Approximate values from a learned model for possibly hypothetical materials

According to ML-HSE06 hybrid DFT, K2GeO3 in Cmcm has a low-frequency dielectric constant of 8.6.
According to ML-HSE06 + spin-orbit coupling, Cd0.5Mg0.5Te/InSb on Zn0.375Cd0.625Te(001) (remark: this method failed a lab check) has a VBO (Cd0.5Mg0.5Te relative to InSb) of -1.13 eV.
According to ML-r2SCAN meta-GGA, TiTa2W3Re4 in R-3m has an estimated VBM–CBM gap of 0.00 eV.
According to ML-r2SCAN+rVV10 with HSE06 band edges, ThN (100) deposited on ZnSe (110) (remark: this method failed a lab check) has an Ec − EF at the interface of 0.52 eV.